Machine-learning estimates for materials that may not exist

ML-DFT-r2SCAN run on La2Ir12Ni7 (P-6) finished: lowest plasmon energy ħω_pl = 16.2 eV
ML-DFT-r2SCAN run on ordered ZrNi2In0.5Ga0.5 (P-3m1) finished: lowest plasmon energy ħω_pl = 14.4 eV
ML-DFT-r2SCAN run on Ni3ZnCa3 (R-3m) finished: lowest plasmon energy ħω_pl = 9.7 eV
ML-DFT-r2SCAN run on CaPtZnCe (P3m1) finished: lowest plasmon energy ħω_pl = 11.5 eV